Estimates, from a fitted model

For each compound: ML-estimated bandgap [eV]; ML-estimated melting point [kelvins]; ML-estimated bulk modulus [GPa]; ML-estimated elastic modulus E [GPa]; ML-estimated static relative permittivity
RbLi5P2S8, 3.6, 980, 29.3, 33.6, 7.6
Rb1.54Ca0.82Ti7.18O16, 3.2, 1700, 134, 167, 35
InYS3, 2.1, 1400, 59, 62, 14
NiP2O4, 3.7, 1100, 64, 85, 6.3
BaAl3AgS6, 3.5, 1400, 37.9, 51, 10
EuFe3Sr2O8, 1.9, 1900, 138, 178, 23
O0.9S0.1, 4.1, 170, 6.7, 12.2, 3.4
TbBSb2O8, 3.4, 1600, 133, 150, 11
Zn1.71Cd1.29P2, 1.0, 1200, 68, 77, 22
MnCoSiO4, 4.1, 1600, 135, 143, 9
BeSrS4PF, 3.7, 1200, 43.6, 58, 9
Na1.98Tl0.02ZnSn2S6, 2.9, 910, 23.6, 29.8, 9
AgZn2LuS4 [I-42m, No. 121], 2.5, 1400, 66, 62, 10
NdNaCs2F6, 9.4, 1200, 35.7, 46.4, 9
Pb0.5Cd0.5Cl2, 4.6, 730, 28.3, 27.2, 18
Gd0.3Tb0.7N, 1.3, 2600, 167, 258, 38
ZnTe0.02S0.98, 3.5, 1900, 77, 87, 8
Sr2ZrIr0.96Pt0.04O6 [C2/m, No. 12], 0.9, 2200, 173, 139, 19
RbMg0.99Ni0.01H3, 4.0, 850, 31.0, 56, 9
Cr2Ni5ZrO10 [Pnma, No. 62], 2.6, 2100, 191, 217, 13
GaHN4O12, 4.6, 450, 17.8, 24.2, 4.4
Si0.36Ge0.64, 1.0, 1300, 82, 136, 14
Cu0.5Si0.4Sn0.6Pb1.75S4, 1.4, 1000, 38.5, 46.6, 33
Rb2Sn2Br3Cl3 [Pm-3m, No. 221], 2.3, 620, 20.2, 23.4, 27
Sm0.1Gd0.9AuSn, 0.29, 1600, 84, 105, 23
V2ZrS4, 0.34, 1900, 86, 116, 17
CsPb0.1Sn0.9I3, 1.3, 750, 14.5, 19.4, 31
AsPAu [Pmn2_1, No. 31], 0.8, 960, 85, 93, 19
As0.26P0.74, 0.19, 930, 31.1, 57, 14
Sn3LiP3, 1.2, 890, 42.9, 63, 18
Sc(AgSe)3, 0.9, 1200, 58, 50, 18
Sn4Cu10Tl3Na3S20, 1.3, 1000, 54, 55, 12